formula, symmetry, case, method, remark, IP [eV]
lithium thallium tantalum sulfide (Li₂TlTaS₄), I4̄2m, (213) face, ML-r²SCAN+D4, -, 5.99
BaNi₂(PO₄)₂(011) surface, P2₁/c, -, ML-r²SCAN+U+rVV10, -, 6.05
KNaZnSiS4, I-4, (100) surface, ML-r²SCAN+rVV10, -, 6.22
C13H13OP, Pc, (001) surface, ML-DFT-r2SCAN, -, 5.44
Ba₃In₃SnGeAs₅(001) surface, P1̄, -, ML-r²SCAN+rVV10, -, 3.91
GeSe3, P43, (001) surface, ML-DFT-r2SCAN, -, 5.85
CdIn2Se4, I-4, (114) surface, ML-r²SCAN+rVV10, -, 5.88
strontium zinc tantalum oxide (Sr₃ZnTa₂O₉), Fdd2, (010) face, ML-DFT-r2SCAN, -, 5.70
copper magnesium tin sulfide (Cu₂MgSnS₄), I4̄2m, (001) face, ML-DFT-r2SCAN, -, 5.20
AlS, P-62c, (0001) surface, ML-r²SCAN+rVV10, -, 6.20
Ti₂MnAl₄Ga₂O₁₅(001) surface, Pnma, -, ML-r²SCAN+U+rVV10, -, 7.19
Cu(O₂)₃(010) surface, C2/c, -, ML-DFT-r2SCAN, -, 6.17
bismuth lanthanum sulfide (Bi₃LaS₆), R3̄, (112̄0) face, ML-r²SCAN+rVV10, -, 5.52
CdAs₂O₆(213̄0) surface, P3̄1m, -, ML-DFT-r2SCAN, -, 7.83
Ba₃Mg₂CdMo₂O₁₂(110) surface, Fm3̄m, -, ML-DFT-r2SCAN, -, 5.68
BaNaSr₂BeBN₄(103̄) surface, P2₁, -, ML-DFT-r2SCAN, -, 2.04
Pb₂NCl(022̄1) surface, R3̄m, -, ML-r²SCAN+rVV10, -, 4.35
C₄H₈O₈V(001) surface, Aea2, -, ML-DFT-r2SCAN, -, 5.07
V₂Te₆Pt₃S₂(101) surface, Cc, -, ML-r²SCAN+rVV10, -, 5.11
LaSi3N5, P212121, (001) surface, ML-DFT-r2SCAN, -, 4.71
CaZrGeO₅(100) surface, C2/c, -, ML-DFT-r2SCAN, -, 6.77
NaAl(MoO4)2, C2/m, (001) surface, ML-DFT-r2SCAN, -, 6.79
lithium vanadium nitride (LiVN₂), C2/c, (110) face, ML-DFT-r2SCAN, -, 5.11
KPm₃Tl₂Zn₂Te₆(001) surface, P1, -, ML-r²SCAN+rVV10, 4f levels left out, 3.63
Ba₃SrZn₂Se₄F₄(110) surface, F4̄3m, -, ML-DFT-r2SCAN, -, 4.63
yttrium iridium sulfide (YIrS₃), R3̄, (011̄2) face, ML-r²SCAN+rVV10, -, 4.79
Ag2GaAlTe4, Pmn21, (010) surface, ML-DFT-r2SCAN, -, 5.04
Cs2RuCl5F, I4mm, (100) surface, ML-DFT-r2SCAN, -, 5.69
cesium tantalum tungsten oxide (CsTaWO₆), Ima2, (011) face, ML-DFT-r2SCAN, -, 5.76
lanthanum bismuth sulfide (LaBi₃S₈), Cm, (401̄) face, ML-DFT-r2SCAN, -, 5.40
CsRbCa₃B₂H₁₄(101̄4) surface, R3̄m, -, ML-DFT-r2SCAN, -, 5.28
Sr₂NF(131) surface, P2₁/c, -, ML-r²SCAN+rVV10, -, 2.37